Estimates, from a fitted model

Table. ML-estimated volume per atom V₀ [Å³].
CuInK2F7: 14.83
HfCsBr4: 34.3
Er4As6O21: 12.72
BaH4IrO2F6: 11.76
Sc2B2Rh5Br: 13.99
TcLiBrNO4: 17.39
Os2Cr10Ca: 13.66
GaZn3Cl9: 25.8